Neural-network predictions for known or invented materials (not simulated directly).

## rhombohedral Zn$_{2}$SbAl$_{3}$O$_{8}$ (space group R$\bar{3}$m)
ML-r²SCAN+U results
phonon free energy F$_{ph}$(600 K): -20 meV atom⁻¹